Approximate values from a learned model for possibly hypothetical materials:

Calculations on KF (100)/AlGaN2 (110) [wurtzite (10-10)], coincidence cell 2 with ML-r2SCAN+rVV10 (remark: this method failed a lab check) yield a work of separation of 0.93 J m⁻².

With ML-hybrid DFT (HSE06), we obtain for C12H14Br2I4N2Sn (space group P21/c, no. 14) an estimated VBM–CBM gap of 2.57 eV.

Calculations on AcAgPbS3 (space group Pnma, no. 62) with ML-DFT (r2SCAN) yield a shear elastic modulus of 23.8 GPa.

Calculations on bilayer HfTeSe with ML-r2SCAN+rVV10 (remark: this method failed a lab check) yield a work of separation of 0.287 J m⁻².

With ML-DFT (r2SCAN), we obtain for AcCs9H22IrRh3 (space group P-4b2, no. 117) an ε(0) of 9.2.

Calculations on In3Ir4P8Sc (space group P21, no. 4) with ML-DFT (r2SCAN) yield a plasma frequency of 1.64 eV.

With ML-PBEsol + spin-orbit coupling, we obtain for IrPdTa2 (space group Cm, no. 8) a resistivity ρ at 300 K of 23.7 μΩ-cm.

Calculations on a (0001)-oriented Lu6MoO12 surface (space group R-3, no. 148) with ML-DFT (r2SCAN) yield a surface formation energy of 0.87 J m⁻².

With ML-r2SCAN+rVV10 with HSE06 band edges, we obtain for P63/mcm Sc5Ge3(0001) on Pbca ZnSb(001) (remark: this method failed a lab check) an electron Schottky barrier of 0.41 eV.

Calculations on Bi2F8Ni (space group C2/m, no. 12) with ML-r2SCAN+rVV10 yield a m_e* of 3.8 mₑ.

Calculations on Ga (111)/PtGe2 (010) with ML-r2SCAN+rVV10 (remark: this method failed a lab check) yield a work of separation of 1.87 J m⁻².

With ML-DFT (r2SCAN), we obtain for a (0 0 1)-oriented Se4Zn7 surface (space group P21212, no. 18) a HCOO adsorption energy (r2SCAN) of -1.41 eV.

With ML-hybrid DFT (HSE06), we obtain for AgO4PZn (space group Pna21, no. 33) a high-frequency relative permittivity of 2.87.

With ML-r2SCAN+rVV10, we obtain for HoHg (100)/cubic TaN (100) (remark: this method failed a lab check) a work of separation of 2.77 J m⁻².

Calculations on a neutral missing Ag atom in Ag2P2Si (space group I-42d, no. 122) (Ag-rich) with ML-DFT (r2SCAN) yield an energy of formation of 0.31 eV.

Calculations on a (0 1 0)-oriented Pt3Sb5Ti surface (space group P2/c, no. 13) with ML-RPBE yield an E_ad of H using RPBE of -0.03 eV.

With ML-DFT (r2SCAN), we obtain for Ag4NiO9OsP2 (space group P3m1, no. 156) an estimated VBM–CBM gap of 0.15 eV.

Calculations on monolayer ZrSe3 on ZrSiTe with ML-r2SCAN+rVV10 with HSE06 band edges (remark: this method failed a lab check) yield an electron Schottky barrier of 0.41 eV.

Calculations on the (010) surface of AuSiF (space group Pmn21) with ML-RPBE yield an E_ad of H using RPBE of 0.47 eV.

Calculations on MoRaSe4Ta (space group Pbcm, no. 57) with ML-hybrid DFT (HSE06) yield a heat of formation of -1.22 eV per atom.

Calculations on PdAgZn3 (space group C2/m) with ML-DFT (r2SCAN) yield a plasma frequency of 7.03 eV.

Calculations on non-crystalline Al0.73Ba0.2Y0.07O1.162N0.158 with ML-r2SCAN+rVV10 (remark: a learned potential made the glass) yield a mass density ρ_m of 3.84 g/cc.

Calculations on BeGa2N4Si (space group Aea2, no. 41) with ML-r2SCAN+rVV10 yield an isotopically pure average lattice thermal conductivity at 300 K (r2SCAN, BTE) of 81 W/(m K).

Calculations on CrMnRhO6 (space group P42nm) with ML-hybrid DFT (HSE06) yield an estimated VBM–CBM gap of 0.47 eV.